Machine-learning estimates for possibly hypothetical materials (not calculations).

Cu2Ga2SeS3 [C2], C atom occupying a S lattice site (C_{S}) | ML-HSE06 (remark: further charges may be stable) | (-1/0) defect level above the top of the valence band 0.42 eV